Surrogate-model predictions

{"compound": "HfGe2(010) [Cmcm] on top of CaCrO4(101) [I41/amd]", "method": "surrogate r2SCAN+rVV10", "remark": "this method failed a lab check: work of separation", "interfacial work of separation [J m⁻²]": 2.05}
{"compound": "Nb2Se3(10-1) [P21/m] on top of Pd2Si(10-10) [P-62m]", "method": "surrogate r2SCAN+rVV10", "interfacial work of separation [J m⁻²]": 1.1}
{"compound": "Bi2Ir2O7(100) [Fd-3m] on top of BaAg5(11-21) [P6/mmm]", "method": "surrogate r2SCAN+rVV10", "interfacial work of separation [J m⁻²]": 1.85}
{"compound": "Pbcn W2C(101) on P6/mmm NbB2(10-11)", "method": "surrogate r2SCAN+rVV10", "interfacial work of separation [J m⁻²]": 3.85}